Surrogate-model predictions

formula, theory, remark, W_sep [J/m²]
I4/mmm In(110) on P212121 Ag2SiO3(001), ML-estimated r²SCAN+rVV10, this method failed a lab check: work of separation, 1.67
Co2MnSi(110) (Fm-3m) with a BaMoO3(111) (Pm-3m) overlayer, ML-estimated r²SCAN+rVV10, -, 3